These calculated values have been blurred a little, so none is exact.

The ΔE relative to the closest pair (lowest found, q = 0, d = 4.5 Å) obtained with approximate DFT-r2SCAN for a defect pair of substitutional cadmium on the gallium site and substitutional silicon on the gallium site in wurtzite GaN (P6_3mc, hexagonal) is about 0.35 eV.
Entry for a defect pair of substitutional oxygen on the nitrogen site and substitutional silicon on the boron site in h-BN (P6_3/mmc, hexagonal): approximate DFT-r2SCAN double donor level (+2/+1) above E_v = 1.32 eV.
Using approximate r²SCAN+rVV10 with HSE06 band edges, we find that the VBO (Ge4As2Te7 − ZnGeO3) for Ge4As2Te7(0001) grown on ZnGeO3(0001) is 1.90 eV.
When Zr on Hf's site next to a vacancy of O in monoclinic HfO2 (P21/c) is treated with approximate DFT-HSE06, the double acceptor level (−1/−2) below E_c is about 0.3 eV.
Turning to Si on In's site next to interstitial H in zinc-blende InP (F-43m), the approximate DFT-HSE06 binding energy for neutral pair from neutral constituents (> 0 is attractive) amounts to about 1.43 eV.
Question: For interstitial boron (B_i) diffusion in wurtzite AlN (P6_3mc, hexagonal, q=-1, unpaired electrons: 2) (remark: If the spin changes on the way, to 0 unpaired electrons, the barrier in r2SCAN could be as low as 0.70 eV; In HSE06 the form with 0 unpaired electrons is 0.08 eV lower, and its own barrier is 0.64 eV), what is the E_m in the (0 0 1) plane in approximate DFT-HSE06? Answer: 2.2 eV.
For reference, the approximate DFT-HSE06 binding energy for (S_O-H_i) (q = +7) from S_O (q = +6) + H_i (q = +1) (> 0 is attractive) for a defect pair of substitutional sulfur on the oxygen site and the hydrogen interstitial in monoclinic HfO2 (P2_1/c, monoclinic) (remark: S_O–H_i(+7) is lower with its parts further apart; S_O–H_i(+7) may not be converged; the host may rearrange around S_O(+6); S_O(+6) may not be converged; a level of S_O–H_i may be missing) is -1.39 eV.
